A fitted model's guesses for known or invented materials:

Q: What does ML-r²SCAN+rVV10 give for monolayer PtTe2 on Au(100)?
A: The work of separation without relaxation is 1.06 J/m2.